| Formula | Functional | Remark | low-frequency dielectric constant |
|---|---|---|---|
| Nb-S-As-Ag glass (25 at.% S, 15 at.% As and 6 at.% Ag, balance Nb) | ML-r2SCAN meta-GGA | a learned potential made the glass | 19.4 |
| amorphous Zr34Te66 | ML-r2SCAN meta-GGA | a learned potential made the glass | 21.8 |
| hafnium tantalum magnesium zirconium oxide glass (Hf0.81Ta0.08Mg0.06Zr0.05O1.98) | ML-r2SCAN meta-GGA | a learned potential made the glass | 19.4 |
| Se-Ga-Ge-Te glass (31 at.% Ga, 19 at.% Ge and 17 at.% Te, balance Se) | ML-r2SCAN meta-GGA | a learned potential made the glass | 16.3 |
| amorphous Si73Al20Y7 oxide | ML-r2SCAN meta-GGA | a learned potential made the glass | 5.08 |
| HfBaLaAlON glass (14.9 at.% Hf, 14 at.% Ba, 13.6 at.% La, 2.7 at.% Al, 27.4 at.% O and 27.4 at.% N) | ML-r2SCAN meta-GGA | a learned potential made the glass | 20.0 |
| indium zinc magnesium oxide glass (Zn/(In+Zn+Mg) = 0.16, Mg/(In+Zn+Mg) = 0.15) | ML-r2SCAN meta-GGA | a learned potential made the glass | 14.9 |
| hafnium magnesium scandium oxide glass (Hf0.76Mg0.21Sc0.03O1.775) | ML-r2SCAN meta-GGA | a learned potential made the glass | 18.0 |
| Se-Ge-Sb-As glass (24 at.% Ge, 15 at.% Sb and 11 at.% As, balance Se) | ML-r2SCAN meta-GGA | a learned potential made the glass | 16.7 |
| Si-Mg-H-N glass (34 at.% Mg, 9 at.% H and 7 at.% N, balance Si, density 2.366 g/cm³) | ML-r2SCAN meta-GGA | a learned potential made the glass | 15.4 |
| zinc germanium lanthanum oxide glass (Ge/(Zn+Ge+La) = 0.34, La/(Zn+Ge+La) = 0.14) | ML-r2SCAN meta-GGA | a learned potential made the glass | 13.2 |
| Te-Se-Ge glass (34 at.% Se and 22 at.% Ge, balance Te) | ML-r2SCAN meta-GGA | a learned potential made the glass | 15.8 |
| yttrium niobium oxide glass (Y0.8Nb0.2O1.7) | ML-r2SCAN meta-GGA | a learned potential made the glass | 20.4 |
| amorphous Mg49Sb38Si13 oxide | ML-r2SCAN meta-GGA | a learned potential made the glass | 11.4 |
| Sb-Se-Te glass (36 at.% Se and 21 at.% Te, balance Sb) | ML-r2SCAN meta-GGA | a learned potential made the glass | 37.8 |
| aluminum titanium tantalum silicon oxide glass (Ti/(Al+Ti+Ta+Si) = 0.3, Ta/(Al+Ti+Ta+Si) = 0.18, Si/(Al+Ti+Ta+Si) = 0.06) | ML-r2SCAN meta-GGA | a learned potential made the glass | 14.2 |